Estimates, from a fitted model

For each compound: ML-estimated high-frequency dielectric constant; ML-estimated melting point [K]
Cu2Mg2Fe12O22 is 5.5, 1638
SiGe<sub>2</sub>C is 10.2, 1445
FeAg2Cl5 is 4.57, 626
Cs2BaCr2O8 is 3.40, 1276
CsB<sub>0.94</sub>Au<sub>0.06</sub>F<sub>4</sub> (No. 62) is 1.74, 548
Dy<sub>2</sub>Ge<sub>2</sub>Se<sub>7</sub> is 7.2, 1265
Ba3La2MoO9 (P-62c) is 4.37, 1986
LiNbSnO<sub>5</sub> is 4.23, 1597
Nd<sub>2</sub>Cr<sub>4</sub>Cd<sub>2</sub>O<sub>11</sub> is 4.99, 2140
Ca<sub>2</sub>CuF<sub>6</sub>Mn<sub>2</sub>O<sub>2</sub> is 2.80, 1344
CsTaSiO<sub>5</sub> is 3.38, 1764
Ba<sub>3</sub>CeZr<sub>4</sub>P<sub>21</sub> is 12.0, 1518
DyBiAs<sub>2</sub>O<sub>8</sub> is 4.08, 1472
Si0.2Ge0.8Te2 is 11.3, 769
Ge3(LaTe3)4 is 11.5, 1265
CsO<sub>3</sub> is 2.50, 573